These calculated values have been blurred a little, so none is exact.

Approximate HSE06 hybrid DFT | the Al0.5Ga0.5As/GaAs(001) heterojunction | conduction band offset (Al0.5Ga0.5As less GaAs) | about 0.10 eV
As for TiAl3-type NbGa3 (001) on trigonal BaMg2As2 (0001) (remark: this method failed a lab check: a barrier's change between two metals on one substrate), the electron barrier with approximate r2SCAN+rVV10 with HSE06 band edges comes out at 0.12 eV.
If approximate r2SCAN meta-GGA is used for Si migration by the vacancy mechanism in Au (Fm-3m, fcc, on Au's site, paired with a vacancy of Au), the resulting activation energy of diffusion is 0.51 eV.
The approximate r2SCAN+rVV10 prediction for the work of separation of the orthorhombic BaB2Se6 (001)/monoclinic Pb2O3 (100) interface is about 0.42 J/m².
If approximate r2SCAN meta-GGA is used for O in Au at 550 K, the resulting segregation energy at the deepest site is about -0.61 eV.
